ML estimates for known or invented materials

When the Ca5 Cu2 Sn1 (111) surface [I4/mcm] is calculated with ML-DFT (r2SCAN), the surface formation energy is 0.68 J/m2.
When the (001) surface of Nb2V2W3 [C2/m] is calculated with ML-DFT (r2SCAN), the surface formation energy is 3.03 J/m2.
When the Ga1 Ni2 Tc2 (201) surface [P4/mbm] is calculated with ML-DFT (r2SCAN), the surface formation energy is 2.06 J/m2.
We ran ML-DFT (r2SCAN) on the Co4 Hf15 Nb6 Si15 (211) surface [P-4m2] and found that its surface formation energy is 2.28 J/m2.
We ran ML-DFT (r2SCAN) on the N3 Nb1 O3 Ti1 Y2 (10-1) surface [P2₁] and found that its surface formation energy is 1.46 J/m2.
When the Bi1 Co2 Y5 (111) surface [I4/mcm] is calculated with ML-DFT (r2SCAN), the surface formation energy is 0.98 J/m2.
When the (10-10) surface of IrAg2 [P6/mmm] is calculated with ML-DFT (r2SCAN), the surface formation energy is 1.32 J/m2.
We ran ML-RPBE on the Bi1 Pu3 Rb3 S8 (21-34) surface [R-3m] and found that its surface formation energy is 0.21 J/m2.